Estimated by a model fitted to DFT

Crystal; Functional; Work of separation [J/m2]
MgBr₂(0001) covered by Ba₃MgNb₂O₉(112̄0); surrogate r2SCAN+rVV10; 0.38